ML estimates for known or invented materials (not simulated directly):

[ML-r2SCAN+rVV10 with HSE06 band edges] P4/nmm PbBrF(001) on Fm-3m KH(100): barrier height for holes going from PbBrF to KH = -2.82 eV
[ML-r2SCAN+rVV10 with HSE06 band edges] cubic IrP3(100)/tetragonal ZnGa2Te4(100): barrier height for holes going from IrP3 to ZnGa2Te4 = 0.93 eV
[ML-r2SCAN+rVV10 with HSE06 band edges] tetragonal Cu2WS4(001)/cubic Cs2TeBr6(111): barrier height for holes going from Cu2WS4 to Cs2TeBr6 = 0.00 eV
[ML-r2SCAN+rVV10 with HSE06 band edges] rhombohedral BaTiO3(11-20)/orthorhombic DyCl3(010) (remark: 4f levels left out): barrier height for holes going from BaTiO3 to DyCl3 = 1.13 eV
[ML-r2SCAN+rVV10 with HSE06 band edges] cubic Cs2GeF6(110)/tetragonal La2O2Te(103): barrier height for holes going from Cs2GeF6 to La2O2Te = -6.51 eV
[ML-r2SCAN+rVV10 with HSE06 band edges] P63/mmc InGaO3(11-20) on F-43m BeS(110): barrier height for holes going from InGaO3 to BeS = -1.79 eV
[ML-r2SCAN+rVV10 with HSE06 band edges] cubic Cs2TeCl6(110)/cubic ZnTe(110): barrier height for holes going from Cs2TeCl6 to ZnTe = -2.39 eV
[ML-r2SCAN+rVV10 with HSE06 band edges] Pnma Sb2S3(100) on Pm-3m BaSnO3(100): barrier height for holes going from Sb2S3 to BaSnO3 = 1.62 eV
[ML-r2SCAN+rVV10 with HSE06 band edges] rhombohedral KYS2(10-14)/rhombohedral RbSmS2(0001) (remark: 4f levels left out): barrier height for holes going from KYS2 to RbSmS2 = -2.35 eV
[ML-r2SCAN+rVV10 with HSE06 band edges] F-43m AlSb(110) on I-42d CuInSe2(101): barrier height for holes going from AlSb to CuInSe2 = 0.30 eV
[ML-r2SCAN+rVV10 with HSE06 band edges] trigonal CaMg2As2(0001)/monoclinic PrNbO4(22-1) (remark: 4f levels left out): barrier height for holes going from CaMg2As2 to PrNbO4 = 3.83 eV
[ML-r2SCAN+rVV10 with HSE06 band edges] Pnma YAlO3(001) on Pna21 CdP2(100): barrier height for holes going from YAlO3 to CdP2 = -2.75 eV
[ML-r2SCAN+rVV10 with HSE06 band edges] R-3c Ga2O3(01-12) on P-6m2 GaSe(0001): barrier height for holes going from Ga2O3 to GaSe = -2.24 eV
[ML-r2SCAN+rVV10 with HSE06 band edges] rhombohedral NaBiO3(0001)/tetragonal KAlF4(001): barrier height for holes going from NaBiO3 to KAlF4 = 1.64 eV
[ML-r2SCAN+rVV10 with HSE06 band edges] tetragonal Ba2ZrO4(001)/trigonal Si3N4(10-10): barrier height for holes going from Ba2ZrO4 to Si3N4 = -0.66 eV
[ML-r2SCAN+rVV10 with HSE06 band edges] tetragonal ZrO2(001)/cubic Tl2PtCl6(100), lattice match 3: barrier height for holes going from ZrO2 to Tl2PtCl6 = -1.36 eV